Predictions of a model fitted to DFT for real and hypothetical materials (not simulated directly):

With ML-r2SCAN, we obtain for amorphous W90Se10 oxynitride with 23% N (remark: a learned potential made the glass) a static dielectric constant of 14.3.
Calculations on glassy Zr0.75Ba0.14Al0.11OxNy (N/(N+O) = 0.45) with ML-r2SCAN (remark: a learned potential made the glass) yield a static dielectric constant of 23.4.
With ML-r2SCAN, we obtain for glassy Si0.69La0.31OxNy (N/(N+O) = 0.63) (remark: a learned potential made the glass) a static dielectric constant of 14.3.
With ML-r2SCAN, we obtain for glassy Mg0.31Ga0.31Zn0.28P0.1O1.305 (remark: a learned potential made the glass) a static dielectric constant of 10.3.